Machine-learning estimates, not calculations

With ML-estimated HSE06, we obtain for an interstitial Na atom and an interstitial Li atom on neighbouring sites in α-quartz SiO2 a binding energy (positive if they attract) (Li_i(+1) + Na_i(+1) → Li_i–Na_i(+2)) of -1.1 eV. With ML-predicted HSE06, we obtain for As on C's site next to interstitial N in 4H-SiC (space group P63mc) a reaction energy gain for As_C(+1) + N_i(0) → As_C–N_i(+1) of -0.49 eV.